Surrogate-model predictions

Compound & Symmetry & Case & Functional & Result \\
\hline
gallium(III) nitride (GaN) & - & (Ni$_{i}$–Zr$_{Ga}$) defect complex & ML-estimated hybrid DFT (HSE06) & complex binding energy (Zr$_{Ga}^{+}$ + Ni$_{i}^{+}$ -> (Zr$_{Ga}$–Ni$_{i}$)$^{2+}$, energy released on pairing) -0.44 eV \\
monoclinic hafnium dioxide & P2$_1$/c & (Cr$_{i}$–Si$_{O}$) defect complex & ML-hybrid DFT (HSE06) & complex binding energy (Fermi level at the host's own trapped hole's level, energy released on pairing) -4.64 eV \\